Surrogate-model predictions

Task: estimate the ML-estimated r²SCAN+rVV10 result for Pnma Pt3Ge2(001) on Cmcm ZrSi(001).
Answer: interfacial work of separation 2.67 J m⁻²

Task: estimate the ML-estimated r²SCAN+rVV10 result for ZrPtGe(001) deposited on Ru(10-10).
Answer: interfacial work of separation 4.13 J m⁻²

Task: estimate the ML-estimated r²SCAN+rVV10 result for ZrGe(010) deposited on In(001).
Answer: interfacial work of separation 1.69 J m⁻²

Task: estimate the ML-estimated r²SCAN+rVV10 result for Tl(0001) deposited on Ca2Ge(001) (remark: this method failed a lab check: work of separation).
Answer: interfacial work of separation 0.95 J m⁻²

Task: estimate the ML-estimated r²SCAN+rVV10 result for Fddd TiGe2(111) on I4/mmm La2BiO2(103).
Answer: interfacial work of separation 1.09 J m⁻²

Q: What does ML-estimated r²SCAN+rVV10 give for Ti2Se(100) deposited on cubic CuI(110) (remark: this method failed a lab check: work of separation)?
A: The interfacial work of separation is 1.48 J m⁻².

Task: estimate the ML-estimated r²SCAN+rVV10 result for K(110)/Ta2C(0001) (remark: this method has passed no lab check, and failed one on pairs that react).
Answer: interfacial work of separation 1.01 J m⁻²

Task: estimate the ML-estimated r²SCAN+rVV10 result for LaRh(010) deposited on Ta3N5(001) (remark: this method failed a lab check: work of separation).
Answer: interfacial work of separation 2.12 J m⁻²

Q: What does ML-estimated r²SCAN+rVV10 give for LuRh2(111) deposited on Pd2Ge(10-10)?
A: The interfacial work of separation is 3.47 J m⁻².

Task: estimate the ML-estimated r²SCAN+rVV10 result for WN(0001) deposited on Pd2Si(0001).
Answer: interfacial work of separation 4.39 J m⁻²

Q: What does ML-estimated r²SCAN+rVV10 give for CoGe2(110) deposited on Li2PdO2(001) (remark: this method failed a lab check: work of separation)?
A: The interfacial work of separation is 0.94 J m⁻².

Q: What does ML-estimated r²SCAN+rVV10 give for Pd13Te3(111) deposited on RbSmSe2(0001) (remark: this method failed a lab check: work of separation)?
A: The interfacial work of separation is 0.62 J m⁻².